Learned estimates of DFT results for real and hypothetical materials (not simulated directly):

Crystal & Symmetry & Method & DOS(EF) (with SOC) [per eV per atom] \\
\hline
TiVTc & P4/nmm & ML-DFT-r2SCAN & 0.75 \\